Learned estimates of DFT results for known or invented materials:

Task: estimate the ML-r2SCAN meta-GGA result for Bi15V16SbO64 [I-4m2].
Answer: hole effective mass 4 m_0

Task: estimate the ML-r2SCAN meta-GGA result for RbNH₂SO₃ [#61].
Answer: hole effective mass 19 m_0

Q: What does ML-r2SCAN meta-GGA give for Cs₃Li₃CaAl₄F₂₀ [#15]?
A: The hole effective mass is 25 m_0.

Task: estimate the ML-r2SCAN meta-GGA result for Se2SO4F6 [P212121].
Answer: hole effective mass 7 m_0